Estimates, from a fitted model

# ML-estimated forbidden gap [electron volts]; ML-estimated static dielectric constant
Ge0.3Pb0.7Se0.9S0.1: 0.60 102
Ti0.7Hf0.3O2: 3.35 37.2
Li2NiW1.98Mo0.02O8: 3.18 15.8
KLaS1.8Se0.2: 3.50 11.4
YPSe2O8: 5.35 10.1
TaTl2AgO3.2S0.8: 2.35 31.1
monoclinic Co(SnP)3 (No. 4): 0.50 31.8
SiMoS4: 1.72 9.6
Na1.88Ag0.12C2O4: 3.60 5.6
Zn(ClO3)2: 6.94 6.1
Ge2.7Si0.3Pr3O10.5: 4.92 13.7
LiLaGeSe4: 2.19 13.2
KGdZnTe3: 1.98 13.2
K0.0325Cu0.6175Tb0.615Sn0.375S2: 1.57 14.6
LaPrTe3: 0.87 21.1
Sb0.05Ge0.95: 0.52 18.3
EuH4P4O8NF8: 3.34 4.79
Sr2TeO: 3.19 11.9
RbSbP2S6: 2.85 13.0
YbRbW2O6: 0.72 19.1
Zn0.51Cd0.49Se: 2.09 9.4
monoclinic Cs2TeS3 (No. 14): 2.38 7.9
Ru0.94Ir0.06O1.96: 0.59 15.8
CuGa0.83In0.17Se2: 1.53 10.8